At the ML-DFT-HSE06 level, NiHfTeO6 (P-31c) shows a predicted least direct gap of 4.4 eV.